Estimated by a model fitted to DFT

Calculations on the cubic CoGa(110)/orthorhombic LaScO3(001) interface with estimated r2SCAN+rVV10 (remark: this method failed a lab check: work of separation) yield an interface separation energy of 1.3 J/m². Calculations on the orthorhombic Pt3Ge2(100)/cubic TiW(111) [bcc (111)] interface with estimated r2SCAN+rVV10 yield an interface separation energy of 5.4 J/m². Calculations on the fcc Ag(100)/hexagonal NbSe2(0001) interface with estimated r2SCAN+rVV10 yield an interface separation energy of 1.2 J/m². With estimated r2SCAN+rVV10, we obtain for the tetragonal Bi2O2Te(101)/trigonal AgScSe2(0001) interface an interface separation energy of 1.1 J/m². Calculations on I4/m Nb5Se4(100) on Fm-3m LaTe(100) with estimated r2SCAN+rVV10 yield an interface separation energy of 0.5 J/m². With estimated r2SCAN+rVV10, we obtain for the monoclinic TaSb2(10-1)/tetragonal Li2CN2(101) interface (remark: this method failed a lab check: work of separation) an interface separation energy of 0.4 J/m². With estimated r2SCAN+rVV10, we obtain for the hexagonal NbSe2(0001)/cubic LaNi2(110) interface an interface separation energy of 2.1 J/m². Calculations on P42/mnm MoO2(001) on Fm-3m Ni(110) with estimated r2SCAN+rVV10 yield an interface separation energy of 2.2 J/m².